Estimated by a model fitted to DFT

F-43m BP(100) deposited on Cmce KO(010) by ML-r2SCAN+rVV10 → work of separation 0.75 J/m²
P6_3/mmc Ru(0001) deposited on I4/mmm Pt2Si(101) by ML-r2SCAN+rVV10 → work of separation 3.52 J/m²
Fm-3m Fe3Al(100) deposited on Fm-3m ScSb(100) by ML-r2SCAN+rVV10 → work of separation 2.74 J/m²
P2_1/m Pt6Si5(001) deposited on R-3m MoB2(10-11) by ML-r2SCAN+rVV10 → work of separation 3.94 J/m²